Throughout this document, values are a machine-learned model's estimates of what the named functional would produce, not calculations or measurements. Some random noise has been added.

Based on ML-r2SCAN+rVV10, the interfacial work of separation (both surfaces relaxed, impurity retained by the one that binds it more strongly) for an interface holding a sheet density of 1.3e15 H atoms per cm² between Co(0001) and Sn-ended orthorhombic perovskite-type SrSnO3(010) (remark: this method failed a lab check: a work of adhesion's change between two substrates) is estimated at 0.8 J/m2.
In the case of Pt(001) on Sr-ended SrHfO3(101) (orthorhombic perovskite structure) with H at 4.5 atoms per nm² between them (remark: this method failed a lab check: a work of adhesion's change between two substrates), the separation energy per unit area (after relaxation, impurity kept on the side that minimizes the energy) from ML-r2SCAN+rVV10 is 1.5 J/m2.
For HfO2(-111) (baddeleyite structure) covered first with 1.1e15 N atoms per square centimetre and then with Ru(0001) (remark: this method failed a lab check: a work of adhesion's change between two substrates), ML-r2SCAN+rVV10 gives the relaxed work of adhesion as 1.7 J/m².
The value we adopt for the ML-r2SCAN+rVV10 interfacial work of separation of Pt(111) on tetragonal zirconia-type ZrO2(001) with F at a coverage of 2/3 ML where the two meet (remark: this method failed a lab check: a work of adhesion's change between two substrates) is 1.59 J/m2.
In ML-r2SCAN, the film-substrate work of separation (including relaxation, with the impurity remaining on the surface where it is more stable) associated with the Ga(010)/VN(110) (rock salt structure) interface with 12.7 atoms of Ti per square nanometre (remark: not checked against measurements) is 3.84 J/m².
ML-r2SCAN puts the impurity-modified work of separation for an overlayer of Ta(110) on bixbyite-type Sc2O3(110) with 1.2e15 atoms/cm² of B at the buried interface (remark: not checked against measurements) at about 1.7 J/m2.
Turning to the Ir(001)/TiO2-ended BaTiO3(001) (cubic perovskite structure) interface with 7.9 atoms of H per square nanometre (remark: not checked against measurements), the ML-r2SCAN impurity-modified work of separation amounts to about 0.2 J/m².
The entry for the Mg(0001)/baddeleyite-type HfO2(-111) interface after the addition of Cl impurities at 4.6e14 cm⁻² (remark: not checked against measurements) records the ML-r2SCAN work of separation (relaxed separated slabs minus the joined interface, per unit area, with the impurity on its preferred side) as about 0.51 J/m2.
What does ML-r2SCAN give for the interfacial work of separation (both surfaces relaxed, impurity retained by the one that binds it more strongly) of an overlayer of K(110) on calcium hexaboride-type YB6(111) with O at 1.50 monolayer coverage at the buried interface (remark: not checked against measurements)? 1.29 J/m².
In the case of TiN(001) on WC-ended W2C(110) (ζ-Fe2N structure) with Si impurities at 1.1e15 cm⁻² between them (remark: not checked against measurements), the relaxed film-substrate work of separation from ML-r2SCAN is 0.5 J/m2.
The ML-r2SCAN prediction for the relaxed separation work of bixbyite-type Y2O3(110) coated with Cr(110), with 1/2 ML of F at the boundary (remark: not checked against measurements) is 0.76 J/m².
For a system consisting of spinel-type MgAl2O4(001) coated with RuAl(110), with H at 0.65 monolayer coverage at the boundary (remark: not checked against measurements), the ML-r2SCAN relaxed separation work (lower of the values for leaving the impurity on the film or on the substrate) is 0.2 J/m².
System: W(110) bonded to N-ended TaN(10-12) (tungsten carbide structure) with a sheet density of 1.2e15 Mn atoms per cm² in between (remark: not checked against measurements); functional: ML-r2SCAN; separation energy per unit area (after relaxation, impurity kept on the side that minimizes the energy): about 3.5 J/m².
